Calculated results with some random noise added

approximate DFT-HSE06 predicts that a pair made of N replacing O and N replacing O in α-Al2O3 in R-3c, rhombohedral has an association energy ((N_O-N_O)′ from N_O′ + N_O×, isolated defects minus complex) of 0.45 eV.